Machine-learning estimates, not calculations

surrogate r2SCAN+rVV10 gives I-43d Cu15Si4(110) on Im-3m Nb(110) an interface separation energy of 3.66 J/m².